Estimated by a model fitted to DFT

Calculations on tetragonal HgI₂ (001) on wurtz-stannite Cu₂ZnSiS₄ (010) with ML-estimated r²SCAN+rVV10 yield a work per unit area to separate the interface into two free surfaces of 0.25 J/m^2.
With ML-estimated r²SCAN+rVV10, we obtain for orthorhombic Ca₂Ge (011) on pyrochlore Gd₂Sn₂O₇ (110) a work per unit area to separate the interface into two free surfaces of 1.54 J/m^2.